Surrogate-model predictions

We ran ML-predicted HSE06 on a nearest-neighbor pair of substitutional tantalum on the hafnium sublattice and carbon in place of one hafnium atom in monoclinic HfO2 and found that its binding energy of the complex formed via C_Hf(+1) + Ta_Hf(+1) → C_Hf–Ta_Hf(+2) is 0.29 eV. We ran surrogate HSE06 on a Na_i interstitial beside a Mg_Ge substitution in quartz-type GeO2 and found that its complex binding energy for total charge -1 is 2.09 eV.